A machine-learned model estimated all of the following values to approximate the stated functional; they are not calculations or measurements. Some random noise has been added.

For the relaxed separation work of the Ir(111)/B-terminated VB$_{2}$(0001) interface with S at 13.0 atoms per nm² (remark: not checked against measurements), ML-estimated r2SCAN meta-GGA yields 0.9 J m-2.
What does ML-estimated r2SCAN+rVV10 give for the work of separation of the interface between CuPd(110) and ZnGa$_{2}$O$_{4}$(001) containing F at a coverage of 1/2 ML (remark: this method failed a lab check: a work of adhesion's change between two substrates)? 1.5 J m-2.
The short answer is that the ML-estimated r2SCAN meta-GGA relaxed film-substrate work of separation for the NiAl(110)/N-terminated ε-TaN-type TaN(11-21) junction incorporating Zr impurities at 7.1e14 cm⁻² (remark: not checked against measurements) is 2.1 J m-2.
The ML-estimated r2SCAN+rVV10 value of the relaxed work of separation for Al$_{3}$Sc(111) deposited over N at a dose of 6.2e14 cm^-2 on C49-type TiSi$_{2}$(010) (remark: this method has passed no lab check, and failed one on pairs that react) is about 1.89 J m-2.
For Re(0001) bonded to baddeleyite-type ZrO$_{2}$(-111) with C at 4.5 atoms per nm² in between (remark: this method failed a lab check: a work of adhesion's change between two substrates), the impurity-modified work of separation at the ML-estimated r2SCAN+rVV10 level of theory is 1.2 J m-2.
Entry for the interface between Ag(111) and Zr-terminated ZrB$_{2}$(0001) containing C at an areal density of 6.6 nm^-2 (remark: not checked against measurements): ML-estimated r2SCAN meta-GGA relaxed separation energy per unit area = 1.91 J m-2.
With the ML-estimated r2SCAN meta-GGA functional, the relaxed separation energy per unit area for an interface holding H at an areal density of 10.3 nm^-2 between Os(0001) and rutile-type TiO$_{2}$(100) (remark: not checked against measurements) works out to about 0.2 J m-2.
The table lists the ML-estimated r2SCAN+rVV10 relaxed interfacial work of separation for Ag(111) on OsO$_{2}$(101) with 0.85 ML of O trapped beneath the film (remark: this method has passed no lab check, and failed one on pairs that react) as 1.7 J m-2.
System: the Tl(0001)-on-polar orthorhombic hafnia-type HfO$_{2}$(210) interface carrying 6.1e14 H atoms per square centimetre (remark: not checked against measurements); functional: ML-estimated r2SCAN meta-GGA; separation energy per unit area (after relaxation, impurity kept on the side that minimizes the energy): 0.19 J m-2.
The predicted relaxed separation work (lower of the values for leaving the impurity on the film or on the substrate) for the La(111)/VB(101) interface with 9.9 atoms/nm² of Mn (remark: not checked against measurements), using ML-estimated r2SCAN meta-GGA, is about 3.2 J m-2.
ML-estimated r2SCAN+rVV10 puts the work of adhesion (energy per area to part the interface into relaxed surfaces, leaving the impurity where the energy is lower) for the CuZn(110)/N-terminated tungsten carbide-type TaN(0001) stack with 9.4 atoms of Cl per square nanometre between the layers (remark: this method has passed no lab check, and failed one on pairs that react) at about 0.66 J m-2.
Within ML-estimated r2SCAN+rVV10, the work of separation for the In(101)/ZnO(11-20) junction incorporating C at 0.50 monolayer coverage (remark: this method failed a lab check: a work of adhesion's change between two substrates) comes to about 0.7 J m-2.
For the Pt(001)/baddeleyite-type HfO$_{2}$(-111) junction incorporating F at 0.22 monolayer coverage (remark: not checked against measurements), the relaxed interfacial work of separation at the ML-estimated r2SCAN meta-GGA level of theory is 0.79 J m-2.
System: Pt(111) bonded to LiCl(110) with Cl at a dose of 5.5e14 cm^-2 in between (remark: not checked against measurements); functional: ML-estimated r2SCAN meta-GGA; interfacial work of separation (both surfaces relaxed, impurity retained by the one that binds it more strongly): 0.03 J m-2.
Within the ML-estimated r2SCAN+rVV10 approximation, the work of separation (relaxed, with the impurity staying on whichever surface gives the lower energy) for Mg(0001) in contact with LaB$_{6}$(111) across an interface containing 1.0e15 C atoms per square centimetre (remark: this method has passed no lab check, and failed one on pairs that react) takes the value about 1.4 J m-2.
Density functional theory with ML-estimated r2SCAN meta-GGA puts the relaxed separation work (lower of the values for leaving the impurity on the film or on the substrate) for the Mo(110)/V-terminated V$_{3}$Si(001) boundary decorated with a sheet density of 1.1e15 Cl atoms per cm² (remark: not checked against measurements) at 1.2 J m-2.
